Task: estimate the ML-r2SCAN result for Au8Si2B (space group P4/mbm).
Answer: resistivity times mean free path along best axis 15.3 ×10⁻¹⁶ Ω m²

Q: What does ML-r2SCAN give for Bi2PdLaGe (space group Fmmm)?
A: The resistivity times mean free path along best axis is 20.5 ×10⁻¹⁶ Ω m².

Q: What does ML-r2SCAN give for AlGaPdSr (space group R3m)?
A: The resistivity times mean free path along best axis is 11.6 ×10⁻¹⁶ Ω m².

Q: What does ML-r2SCAN give for Pt6MgSi4 (space group P-6m2)?
A: The resistivity times mean free path along best axis is 18.1 ×10⁻¹⁶ Ω m².